Estimated by a model fitted to DFT

- CrSBr(001) (Pmmn)/Cu₃TaTe₄(110) (P4̄3m): ML-estimated r2SCAN+rVV10 separation work 0.22 J/m^2
- C2/m Pt3Si(11-1) on Pm-3m BaMoO3(110): ML-estimated r2SCAN+rVV10 separation work 1.76 J/m^2